Rough figures, taken from calculations and perturbed at random

- rhombohedral perovskite LAO, Si replacing Al paired with an O monovacancy: approximate hybrid DFT (HSE06) E_b ((Si_Al-V_O)³⁺ from Si_Al⁺ + V_O²⁺, positive if bound) -0.46 eV
- 2H-molybdenum disulphide, Cl replacing S paired with a S monovacancy: approximate hybrid DFT (HSE06) E_b ((Cl_S-V_S)⁰ from Cl_S⁺ + V_S⁻, positive if bound) 0.59 eV
- HZO (Pc, #7), Ta replacing Hf paired with a Zr monovacancy, an ordered alloy: approximate hybrid DFT (HSE06) (remark: Ta_Hf–v_Zr can rearrange into a lower defect; v_Zr can rearrange into a lower defect) E_b ((Ta_Hf-V_Zr)⁴⁻ from Ta_Hf⁰ + V_Zr⁴⁻, positive if bound) 0.1 eV
- 4H-silicon carbide, F replacing C paired with a Si monovacancy: approximate hybrid DFT (HSE06) (remark: v_Si can rearrange into a lower defect) E_b ((F_C-V_Si)⁻ from F_C⁺ + V_Si²⁻, positive if bound) 4.46 eV